AlCr<sub>2</sub>BiO<sub>6</sub> (space group No. 62) by ML-DFT (r2SCAN) → E<sub>bind</sub> of the hole polaron 203 meV
C<sub>5</sub>H<sub>12</sub>CuIO<sub>2</sub>S (space group No. 2) by ML-r2SCAN+rVV10 and r2SCAN → E<sub>bind</sub> of the hole polaron 107 meV
ZnBa<sub>2</sub>Se<sub>3</sub> (space group No. 9) by ML-DFT (r2SCAN) → E<sub>bind</sub> of the hole polaron 56 meV
Mg<sub>2</sub>NiH<sub>6</sub> (space group No. 225) by ML-DFT (r2SCAN) → E<sub>bind</sub> of the hole polaron 96 meV